Within ML-r²SCAN+rVV10, P6/mmm LaGa2(10-12) on Pm-3m LuMg(100) (remark: this method failed a lab check) is found to have a work of separation W_sep of 2.43 J/m2. Within ML-r²SCAN+rVV10, PtGe(001) on TaSb2(001) (remark: this method failed a lab check) is found to have a work of separation W_sep of 2.60 J/m2.